Estimated by a model fitted to DFT

formula & functional & remark & ideal work of separation [J m⁻²] \\
\hline
Mo (110)/TiB (101) & ML-predicted r2SCAN+rVV10 & this method has passed no lab check, and failed one on pairs that react & 4.3 \\
ZrB₂ (112̄0)/BaMg₂As₂ (101̄1) & ML-predicted r2SCAN+rVV10 & this method failed a lab check: work of separation & 1.4 \\
NbP (001)/YbHg (100) & ML-predicted r2SCAN+rVV10 & - & 2.9 \\
C2/m Nb6C5(11-1) on Pmn21 WTe2(001) & ML-predicted r2SCAN+rVV10 & - & 1.3 \\
Ru (101̄0)/RbLuSe₂ (112̄0) & ML-predicted r2SCAN+rVV10 & this method failed a lab check: work of separation & 1.5 \\
Pd₄Se (100)/Nb₃Sn (110) & ML-predicted r2SCAN+rVV10 & - & 5.3 \\
Pd (111)/NdCd (110) & ML-predicted r2SCAN+rVV10 & - & 3.8 \\
Si (110)/TbNiSb (110) & ML-predicted r2SCAN+rVV10 & - & 2.1 \\
Pnma NiSi(001) on P63/mmc Tm(10-11) & ML-predicted r2SCAN+rVV10 & - & 3.8 \\
CoGa (110)/BaGeO₃ (001) & ML-predicted r2SCAN+rVV10 & this method failed a lab check: work of separation & 0.6 \\
Pd₁₆S₇ (110)/Nb₃B₂ (110) & ML-predicted r2SCAN+rVV10 & - & 4.3 \\
CrB (111)/Co₂B (101) & ML-predicted r2SCAN+rVV10 & - & 6.4 \\